| formula | space group | system | functional | remark | result |
|---|---|---|---|---|---|
| (1 1 0)-oriented Bi2SiO2N2 surface | P4122 | - | ML-r2SCAN | - | VBM depth below vacuum 4.54 eV |
| Ta7Nb3FeRu4Rh | C2/m | - | ML-r2SCAN | - | G 94 GPa |
| tetragonal TiSb2(101) contact to trigonal Mg3Sb2(10-11) | - | - | ML-r2SCAN+rVV10 with HSE06 band edges | this method failed a lab check | n-type SBH 0.32 eV |
| (1 2 1)-oriented Ca8HfTi7O24 surface | I4/m | - | ML-r2SCAN | - | γ_surf 1.25 J/m2 |
| Sn2Al2O5 | P1 | - | ML-r2SCAN | - | predicted band-gap energy 2.27 eV |
| (2 0 -1)-oriented NiCr5S8 surface | Cm | - | ML-RPBE | - | RPBE-calculated nitrogen adsorption energy ΔE_N* 1.15 eV |
| C16H14I2N2 | P21/c | - | ML-r2SCAN+rVV10 | - | bulk modulus K 11.1 GPa |
| Zn6Sn2Hg3Se13 | R3 | - | ML-r2SCAN | - | bulk modulus K 44.0 GPa |
| a-Y–Al–O–N (23.2 at.% Y, 20.5 at.% Al, 37.7 at.% O and 18.6 at.% N) | - | - | ML-r2SCAN+rVV10 | a learned potential made the glass | formation energy per atom -2.85 eV atom⁻¹ |
| (4 1 0)-oriented BaYNiO4 surface | Pnma | from the bulk band edges | ML-HSE06 | - | VBM depth below vacuum 5.82 eV |
| Si(111)–HfGa2 interface, with segregated Sb | - | - | ML-r2SCAN with HSE06 band edges | this method failed a lab check | n-type SBH 0.24 eV |
| Sr3MoO6 | Cmc21 | - | ML-r2SCAN | - | predicted band-gap energy 2.41 eV |